Estimated by a model fitted to DFT

SiC (space group P63mc), C-site Lu with an adjacent C vacancy [+3], 4H / estimated r2SCAN / energy barrier for diffusion (excluding formation) 5.37 eV
α-Al2O3, oxygen interstitial beside a sulfur atom occupying an oxygen site / ML-HSE06 / energy released by the reaction S_O(+3) + O_i(+1) → S_O–O_i(+4) 2.24 eV
monoclinic HfO2, nearest-neighbor pair of an extra, interstitial H atom and an extra, interstitial Co atom / ML-estimated HSE06 (remark: shallow levels aren't counted) / +3/+2 charge-state transition energy above the VBM 2.45 eV
Ga2O3 (space group C2/m), In on interstitial sites [+1], β-phase / surrogate r2SCAN / hopping barrier for long-range diffusion 0.88 eV
ZrO2 (space group P21/c), Cd migration by the vacancy mechanism, monoclinic, on Zr's site, paired with a vacancy of Zr, charge -6 / surrogate r2SCAN / migration enthalpy 2.17 eV
zinc-blende GaAs, V_As vacancy paired with an extra, interstitial fluorine atom / estimated HSE06 / reaction energy gain for v_As(+1) + F_i(+1) → v_As–F_i(+2) 1.72 eV
c-Si, extra, interstitial Ni atom beside a Ni_i interstitial / estimated HSE06 / charge-neutral pair binding energy 0.12 eV
quartz-type GeO2, 1NN complex of substitutional Ag on the Ge site with one C atom in place of a host Ge atom / ML-predicted HSE06 / binding energy evaluated at the conduction band's bottom 0.86 eV
wurtzite GaN, complex of Fe replacing a Ga atom and Mn replacing a Ga atom / ML-estimated HSE06 (remark: shallow levels aren't counted) / position of the +2/+1 level above the VBM 0.22 eV
rock-salt MgO, single Hf atom replacing Mg as a nearest neighbour of B on the Mg sublattice / estimated HSE06 / binding energy (positive if they attract) (B_Mg(0) + Hf_Mg(0) → B_Mg–Hf_Mg(0)) 1.75 eV
bulk hexagonal BN, Mn substituting for B adjacent to a single Be interstitial / surrogate HSE06 / binding energy of the +1 complex 3.97 eV
Hf0.5Zr0.5O2 in hafnia's polar orthorhombic form, with Hf and Zr in alternate (001) planes, complex of substitutional La on the Hf site and the Zn_Hf substitutional defect at nearest-neighbour separation / estimated HSE06 / binding energy with pair and constituents neutral 1.17 eV
wurtzite ZnO, Se on O's site next to Te on O's site / estimated HSE06 / binding energy (positive if they attract) (Se_O(0) + Te_O(+2) → Se_O–Te_O(+2)) 0.7 eV
bixbyite In2O3, N interstitial beside a H atom at an interstitial site / ML-estimated HSE06 / binding energy for all-neutral constituents 1.82 eV